ML-r2SCAN+rVV10 gives BaNa3HfAg2Br11 (C2/m, no. 12) (T = 300 K) a τ_median of heat-conducting phonons of 5.1 ps.
ML-DFT (r2SCAN) gives Ba4S2OF2 (P21/c, no. 14) (T = 300 K) a τ_median of heat-conducting phonons of 11.6 ps.
ML-DFT (r2SCAN) gives Ca3MnRhO6 (P3, no. 143) (T = 300 K) a τ_median of heat-conducting phonons of 4.5 ps.
ML-DFT (r2SCAN) gives Ho3TaO7 (Cm, no. 8) (T = 300 K) a τ_median of heat-conducting phonons of 8.3 ps.
ML-DFT (r2SCAN) predicts that CuMgAsO4 (Cmcm, no. 63) (T = 300 K) has a τ_median of heat-conducting phonons of 5.7 ps.
ML-DFT (r2SCAN) gives K2CaSi2O5(CO3) (P6322, no. 182) (T = 300 K) a τ_median of heat-conducting phonons of 1.01 ps.
ML-r2SCAN+U gives Sc3VC3O3 (Cmc21) (at 300 K) a τ_median of heat-conducting phonons of 6.3 ps.
ML-r2SCAN+U gives V2MoO7 (P21/c, no. 14) (T = 300 K) a τ_median of heat-conducting phonons of 6.2 ps.
ML-DFT (r2SCAN) gives NiSnF6 (R-3) (at 300 K) a τ_median of heat-conducting phonons of 8.5 ps.
ML-DFT (r2SCAN) predicts that Gd3Lu4BO12 (R-3, no. 148) (T = 300 K) has a τ_median of heat-conducting phonons of 18.8 ps.
ML-DFT (r2SCAN) predicts that Li2Se2 (Pnma) (at 300 K) has a τ_median of heat-conducting phonons of 4.7 ps.
ML-DFT (r2SCAN) predicts that K2PdP2O7 (I41/a, no. 88) (T = 300 K) has a τ_median of heat-conducting phonons of 4.07 ps.
ML-DFT (r2SCAN) gives YTlCdAg3B3Te9 (P-1, no. 2) (T = 300 K) a τ_median of heat-conducting phonons of 4.3 ps.
ML-DFT (r2SCAN) predicts that Mg3Ga5As2PSe6 (P-4n2, no. 118) (T = 300 K) has a τ_median of heat-conducting phonons of 44 ps.
ML-r2SCAN+rVV10 predicts that TeSe2O6 (C2/c, no. 15) (T = 300 K) has a τ_median of heat-conducting phonons of 5.1 ps.
ML-DFT (r2SCAN) predicts that Ti2RuIr2Ge2 (R3m) (at 300 K) has a τ_median of heat-conducting phonons of 15.7 ps.
ML-DFT (r2SCAN) gives K2CaV4O12 (P4/nbm, no. 125) (T = 300 K) a τ_median of heat-conducting phonons of 1.74 ps.
ML-r2SCAN+rVV10 predicts that Rb2Zn3Se4 (Ibam, no. 72) (T = 300 K) has a τ_median of heat-conducting phonons of 7.7 ps.
ML-r2SCAN+rVV10 predicts that AgCdAlSe3 (Cm) (at 300 K) has a τ_median of heat-conducting phonons of 9.2 ps.
ML-r2SCAN+U gives InCrMo2O8 (P-3m1, no. 164) (T = 300 K) a τ_median of heat-conducting phonons of 1.23 ps.
ML-r2SCAN+rVV10 predicts that SmSeI (R-3m, no. 166) (T = 300 K) has a τ_median of heat-conducting phonons of 13.4 ps.
ML-DFT (r2SCAN) predicts that CaBa5As4 (P-3m1, no. 164) (T = 300 K) has a τ_median of heat-conducting phonons of 5.3 ps.
ML-DFT (r2SCAN) gives BaScN2 (Cmce, no. 64) (T = 300 K) a τ_median of heat-conducting phonons of 7.2 ps.
ML-DFT (r2SCAN) predicts that Co4Sn3O12 (P1) (at 300 K) has a τ_median of heat-conducting phonons of 21.5 ps.
ML-DFT (r2SCAN) gives cesium periodate (I41/a, no. 88) (T = 300 K) a τ_median of heat-conducting phonons of 4.4 ps.
ML-DFT (r2SCAN) predicts that Mg2Cu2AgClO8 (Cc, no. 9) (T = 300 K) has a τ_median of heat-conducting phonons of 8.2 ps.
ML-DFT (r2SCAN) gives LiBiZnO4 (Imma) (at 300 K) a τ_median of heat-conducting phonons of 22.1 ps.
ML-r2SCAN+U gives thulium hafnate (Fd-3m, no. 227) (T = 300 K) a τ_median of heat-conducting phonons of 2.34 ps.
ML-DFT (r2SCAN) gives Rb2La4Cu4S9 (C2/m, no. 12) (T = 300 K) a τ_median of heat-conducting phonons of 8.3 ps.
ML-DFT (r2SCAN) predicts that Ta2TePbO9 (P2/c, no. 13) (T = 300 K) has a τ_median of heat-conducting phonons of 4.9 ps.
ML-DFT (r2SCAN) gives HfY2O5 (P21/c) (at 300 K) a τ_median of heat-conducting phonons of 6.6 ps.
ML-DFT (r2SCAN) predicts that CaMg3ZnCd3Se4S4 (R3m) (at 300 K) has a τ_median of heat-conducting phonons of 18.4 ps.